Properties predicted by machine learning (not calculations):

We ran ML-r²SCAN+rVV10 with HSE06 band edges on the KMgF3(110)–RuAl(110) interface and found that its electron Schottky barrier is 3.3 eV.

We ran ML-r2SCAN meta-GGA on RaCu2Zn2 (I4/mmm, tetragonal) and found that its estimated E_g is 0.0 eV.

We ran ML-r2SCAN meta-GGA on LiNiSb6 (C2/m, monoclinic) and found that its estimated E_g is 0.0 eV.

We ran ML-r²SCAN+rVV10 with HSE06 band edges on the ZrC(100)/1L-HfSe2 junction (remark: this method failed a lab check) and found that its electron Schottky barrier is 0.2 eV.

When RbSc3Te5 (C2/m) is calculated with ML-r²SCAN+rVV10, the formation enthalpy is -1.5 eV/atom.

When NaSbF6 (P42/mcm, tetragonal) is calculated with ML-r2SCAN meta-GGA, the estimated E_g is 6.2 eV.

When a cubic Al(100)/tetragonal Cu2ZnSnS4(100) junction is calculated with ML-r²SCAN+rVV10 (remark: this method failed a lab check), the ideal work of separation (W_sep) is 1.4 J m⁻².

When BaCu2Si2Bi4 (Cmmm, orthorhombic) is calculated with ML-r2SCAN meta-GGA, the estimated E_g is 0.0 eV.